# Output of a DFT surrogate for real and hypothetical materials

Compound & Symmetry & Case & Method & Formation energy [eV] \\
\hline
CsHSi$_{2}$O$_{5}$ & Pnma & neutral vacancy on the Cs sublattice, in the cesium-rich limit & ML-r2SCAN & 6.21 \\
LaRe & Cmcm & neutral La vacancy, La-rich & ML-r2SCAN & 2.48 \\
Ti$_{2}$HfLi$_{6}$N$_{6}$ & P$\bar{3}$1m & neutral vacancy on the N sublattice, in the nitrogen-rich limit & ML-r2SCAN & 3.84 \\
SnSr$_{3}$OSe$_{4}$ & Pna2$_{1}$ & neutral vacancy on the Sn sublattice, in the tin-rich limit & ML-r2SCAN & 3.79 \\